Machine-learning estimates, not calculations

| formula | case | functional | remark | transition level above valence band (+1/0) [eV] |
|---|---|---|---|---|
| gallium nitride (GaN) | vanadium interstitial paired with Zr on the Ga site | ML-estimated HSE06 | shallow levels aren't counted | 3.06 |